Machine-learning estimates, not calculations

F-43m NbFeSb(110) on R-3m NaInSe2(10-14) / estimated r2SCAN+rVV10 / work of separation per unit area: 1.43 J m-2
Ba2ZrS4(001) (I4/mmm)/AgBr(100) (Fm-3m) junction / estimated r2SCAN+rVV10 / work of separation per unit area: 0.65 J m-2
P4/mmm PdHg(101) on P4/mmm BaNb7O9(001) / estimated r2SCAN+rVV10 / work of separation per unit area: 1.07 J m-2
Cu(110) (Fm-3m)/ScNiBi(110) (F-43m) junction / estimated r2SCAN+rVV10 (remark: this method failed a lab check: work of separation) / work of separation per unit area: 2.5 J m-2
Nb3Si2(110) (P4/mbm)/Co2Si(001) (Pnma) junction / estimated r2SCAN+rVV10 / work of separation per unit area: 4.92 J m-2
Hf2Si(101) (I4/mcm)/YSi2(10-10) (P6/mmm) junction / estimated r2SCAN+rVV10 / work of separation per unit area: 3.3 J m-2
C(111) (Fd-3m)/Mg3NF3(100) (Pm-3m) junction / estimated r2SCAN+rVV10 / work of separation per unit area: 1.63 J m-2
Nb5Si3(110) (I4/mcm)/Ti3Se4(10-10) (P63/m) junction / estimated r2SCAN+rVV10 / work of separation per unit area: 1.93 J m-2
Pt3Ge2(001) (Pnma)/PdTe(0001) (P63/mmc) junction / estimated r2SCAN+rVV10 / work of separation per unit area: 1.77 J m-2
GaGeTe(0001) (R-3m)/Bi2Se3(0001) (R-3m) junction / estimated r2SCAN+rVV10 / work of separation per unit area: 0.3 J m-2
CuPd(110) coating on YPO4(100) / estimated r2SCAN+rVV10 (remark: this method failed a lab check: a work of adhesion's change between two substrates) / interface separation energy: 0.85 J m-2
NbP(103) (I41md)/LuRh2(110) (Fd-3m) junction / estimated r2SCAN+rVV10 / work of separation per unit area: 3.53 J m-2